# Learned estimates of DFT results for real and hypothetical materials

We ran ML-r2SCAN meta-GGA on trigonal Sr2ZnOsO6 [P3m1, No. 156] and found that its volume per atom is 12.4 A^3/atom.

When ZnHgPoPtBr6 [Aea2] is calculated with ML-r2SCAN+rVV10, the hole DOS mass m_dh is 3.56 mₑ.